crystal, symmetry, functional, elastic constant C13 [GPa]
Hf₂ZrNiN (hafnium zirconium nickel nitride), No. 63, ML-r2SCAN meta-GGA, 113